crystal	symmetry	case	functional	remark	result
KBaTiNbO6	F-43m	temperature: 300	ML-r²SCAN	-	isotope-pure κph at room temperature, averaged over directions (BTE, r2SCAN) 5.3 W/m·K
elemental silicon (Si)	#141	single aluminum impurity atom	ML-r²SCAN	-	solution enthalpy referenced to the pure solute element 0.56 eV
Ir12PbGe5C6	#189	-	ML-r²SCAN	-	bulk modulus B 245 GPa
amorphous La62Ba32Al6 oxynitride with 15% N	-	-	ML-r²SCAN	a learned potential made the glass	low-frequency dielectric constant 23.1
SbMnO(AsO4)	#14	(10-1)-oriented surface, from the bulk band edges	ML-r²SCAN+U	-	VBM depth below vacuum 6.19 eV
YPt2Sn	P63/mmc	-	ML-r²SCAN	-	ΔEf -1.09 eV per atom
ZnTeAs2	#122	at 300 K	ML-r²SCAN	-	κL (isotopically pure) 6.7 W/m·K
NaCa2YCl8	#10	-	ML-r²SCAN+rVV10	-	predicted band-gap energy 5.11 eV
melt-quenched amorphous 46Al2O3-28B2O3-26Y2O3 (mol%)	-	-	ML-r²SCAN	a learned potential made the glass	low-frequency dielectric constant 9.7
CaZr4(AsO4)6	R-3	(10-14) surface, from the bulk band edges	ML-HSE	-	VBM depth below vacuum 8.56 eV
H22C15N4O5	#2	-	ML-r²SCAN+rVV10	-	electron band mass 9.9 m₀
melt-quenched amorphous 71.6SnO2-14.8ZnO-6.8Ga2O3-6.8Al2O3 (mol%)	-	-	ML-r²SCAN+rVV10	a learned potential made the glass	mass density 6.08 g/cm^3